YOF(01-12)/Xe(111) heterointerface by ML-r2SCAN+rVV10 with HSE06 band edges => VBO (film relative to the substrate) 0.60 eV
PuSnOSe2 in P4/nmm, (103) surface by ML-r2SCAN+rVV10 => workfunction 4.61 eV
Cu3Se2 on Si(111) by ML-DFT (r2SCAN) => interface energy per unit area 0.21 J m⁻²
a-ZrO2 covered by PbW by ML-DFT (r2SCAN) (remark: a learned potential made the glass; this method failed a lab check) => effective work function of the metal on the dielectric 4.21 eV
interface of Ca0.5Pb0.5SnO3 with K0.5Ag0.5SbO3, (001) orientation, at the in-plane lattice constant of InGaO3 by an ML model of a dielectric-dependent hybrid+SOC (remark: this method failed a lab check) => VBO (first layer relative to the second layer) 0.23 eV
CeTeCl in P4/nmm by ML-r2SCAN+rVV10 => predicted electronic band gap 0.28 eV
Ir(111) on N-ended MoN(11−20) (δ-MoN structure) by ML-r2SCAN+rVV10 (remark: this method failed a lab check) => W_sep 2.40 J m⁻²
Co2SnBPt13 in #143, (10-10) face by ML-DFT (r2SCAN) => surface energy γ 1.65 J m⁻²
LiNiPdO4 in #74 by ML-hybrid DFT (HSE06) => electronic part of the relative permittivity (ε_el) 5.65
AgMg(110) deposited on LaScO3(010) (orthorhombic perovskite structure) by ML-r2SCAN+rVV10 (remark: this method failed a lab check) => W_sep 1.56 J m⁻²
Co3Si5 in #164 by ML-DFT (r2SCAN) => ΔH_f -0.38 eV per atom
NaTa16Cu8Ag7Te16S16 in #1, (011) face by ML-r2SCAN+rVV10 => surface energy γ 0.71 J m⁻²